Learned estimates of DFT results

With ML-HSE06, we obtain for Sn on In's site in CdIn4As4S (space group R3m) (remark: further charges may be stable) a transition level below conduction band (+1/0) of 0.00 eV.